Machine-learning estimates, not calculations

| crystal | functional | remark | interfacial work of separation [J/m²] |
|---|---|---|---|
| tetragonal MoO2(001)/NaF(100) interface | ML-r2SCAN+rVV10 | this method failed a lab check: work of separation | 0.8 |